ML-r²SCAN predicts that Ca9S9ScSe3Tm [C2/m] has a r2SCAN high-frequency relative permittivity of 5.1. ML-HSE predicts that CuNbO4 [P-1] has an optical dielectric constant of 6.5. ML-r²SCAN gives monazite NdO4V an optical dielectric constant of 4.2. ML-r²SCAN predicts that Ag3NbS4 [I-42m] has an optical dielectric constant of 7.2. ML-r2SCANh predicts that Cl2LiO8Rb [P2_1/m] has an optical dielectric constant of 2.2. ML-r²SCAN predicts that BaCaO6SrTe [F-43m] has an optical dielectric constant of 3.6. ML-r²SCAN gives Al5Ca7CuSe15 [Cc] an optical dielectric constant of 5.3. ML-r²SCAN gives Ge3MgO9Ti [R-3] a r2SCAN high-frequency relative permittivity of 4.4.